Estimated by a model fitted to DFT

| crystal | method | remark | work of separation [J/m²] |
|---|---|---|---|
| cubic Nb3Pt(111) on top of cubic Li(111) | ML-predicted r²SCAN+rVV10 | - | 2.4 |
| cubic YB12(111) on top of orthorhombic W2C(010) | ML-predicted r²SCAN+rVV10 | - | 5.4 |
| orthorhombic BaBr2(001) on top of cubic CdS(111)A | ML-predicted r²SCAN+rVV10 | - | 0.5 |
| cubic Co2MnSi(110) on top of orthorhombic YSi(010) | ML-predicted r²SCAN+rVV10 | - | 2.6 |
| cubic HoAs(100) on top of cubic Ag3PO4(110) | ML-predicted r²SCAN+rVV10 | this method failed a lab check: work of separation | 1.7 |
| hexagonal Be(0001) on top of tetragonal Ta2Si(101) | ML-predicted r²SCAN+rVV10 | - | 3.6 |
| Ti(0001) deposited on BN(0001) (layered boron nitride type) | ML-predicted r²SCAN+rVV10 | this method failed its lab check | 0.8 |
| tetragonal Zr2Ni(101) on top of rhombohedral B6As(10-11) | ML-predicted r²SCAN+rVV10 | this method failed a lab check: work of separation | 5.5 |
| P4/mbm Hf3Si2(110) on C2/m Pt3Si(11-1) | ML-predicted r²SCAN+rVV10 | - | 5.2 |
| P-3m1 CaZn2P2(0001) on F-43m ZnSe(111)A | ML-predicted r²SCAN+rVV10 | - | 0.9 |
| cubic MgPd(110) on top of hexagonal Dy(0001) | ML-predicted r²SCAN+rVV10 | - | 2.5 |
| tetragonal TaMoN(001) on top of tetragonal Ti4O5(001) | ML-predicted r²SCAN+rVV10 | - | 1.5 |
| hexagonal Ru(10-10) on top of cubic Rb2PtCl6(111) | ML-predicted r²SCAN+rVV10 | this method failed a lab check: work of separation | 1.1 |
| hexagonal Ti2GaC(10-10) on top of cubic ZrMo2(110) | ML-predicted r²SCAN+rVV10 | - | 3.4 |
| tetragonal Co2B(101) on top of tetragonal Bi2O2Se(101) | ML-predicted r²SCAN+rVV10 | this method failed a lab check: work of separation | 1.3 |
| cubic Rb2Te(110) on top of orthorhombic Al2TiO5(010) | ML-predicted r²SCAN+rVV10 | - | 0.5 |